| formula | method | remark | density (d) [g/cm^3] |
|---|---|---|---|
| Zr-Nb-O glass (cation ratio Zr:Nb = 52:48) | ML-r2SCAN+rVV10 | a learned potential made the glass | 5.03 |
| amorphous S57Sn26W17 oxide | ML-r2SCAN+rVV10 | a learned potential made the glass | 4.16 |
| Si24.9Ca15.2O49.7N10.2 glass | ML-r2SCAN+rVV10 | a learned potential made the glass | 2.78 |
| amorphous As15Se36Te36S13 | ML-r2SCAN+rVV10 | a learned potential made the glass | 4.73 |
| (Ti0.73Si0.27)O2 glass | ML-r2SCAN+rVV10 | a learned potential made the glass | 3.35 |
| Hf-Al-Lu-O glass (cation ratio Hf:Al:Lu = 58:32:10) | ML-r2SCAN+rVV10 | a learned potential made the glass | 7.88 |
| Hf-Zr-La-O glass (cation ratio Hf:Zr:La = 63:27:10) | ML-r2SCAN+rVV10 | a learned potential made the glass | 8.06 |
| germanium-arsenic-selenium glass (16 at.% Ge, 14 at.% As and 70 at.% Se) | ML-r2SCAN+rVV10 | a learned potential made the glass | 4.21 |
| Nb/Ti-doped Al2O3 glass (11 cation % Nb and 7 cation % Ti) | ML-r2SCAN+rVV10 | a learned potential made the glass | 3.53 |
| Zn-Sn-Pb-In-O glass (cation ratio Zn:Sn:Pb:In = 42:26:20:12) | ML-r2SCAN+rVV10 | a learned potential made the glass | 6.74 |
| Ta-Ti-Si-Ge-O glass (cation ratio Ta:Ti:Si:Ge = 61:19:13:7) | ML-r2SCAN+rVV10 | a learned potential made the glass | 6.06 |
| La-Si-B-O glass (cation ratio La:Si:B = 52:43:5) | ML-r2SCAN+rVV10 | a learned potential made the glass | 4.76 |